Estimated by a model fitted to DFT

Task: estimate the ML-predicted DFT-HSE06 result for the C–Se complex (C_Ge–Se_Ge) in Ge.
Answer: complex binding energy (Fermi level in the middle of the gap, positive = bound) -0.18 eV

Task: estimate the ML-DFT-HSE06 result for Cl on O's site next to In on Zr's site in monoclinic ZrO2 (space group P21/c).
Answer: complex binding energy (Fermi level at the host's own trapped hole's level, positive = bound) 1.16 eV

Task: estimate the ML-DFT-HSE06 result for the B–Li complex (B_Si–Liᵢ) in β-Si₃N₄.
Answer: complex binding energy (neutral pair from neutral constituents, positive = bound) 5.48 eV

Task: estimate the ML-predicted DFT-HSE06 result for the P–Na complex (P_Si–Naᵢ) in 4H-SiC.
Answer: complex binding energy (Fermi level at the valence band maximum, positive = bound) -0.51 eV

Task: estimate the ML-DFT-HSE06 result for In on Si's site next to Pd on Si's site in diamond cubic Si (space group Fd-3m).
Answer: complex binding energy (In_Si (q = -1) + Pd_Si (q = +1) -> (In_Si-Pd_Si) (q = 0), positive = bound) 0.99 eV

Task: estimate the ML-estimated DFT-HSE06 result for the Ba–O complex (Ba_In–Oᵢ) in c-In₂O₃.
Answer: complex binding energy (Ba_In (q = -1) + Oᵢ (q = 0) -> (Ba_In-Oᵢ) (q = -1), positive = bound) 0.47 eV

Task: estimate the ML-estimated DFT-HSE06 result for N on O's site next to a vacancy of O in Cu2O (space group Pn-3m).
Answer: complex binding energy (N_O (q = 0) + Vac_O (q = 0) -> (N_O-Vac_O) (q = 0), positive = bound) 0.08 eV

Q: What does ML-predicted DFT-HSE06 give for the N–Co complex (N_O–Coᵢ) in beta-Ga₂O₃?
A: The complex binding energy (neutral pair from neutral constituents, positive = bound) is 2.38 eV.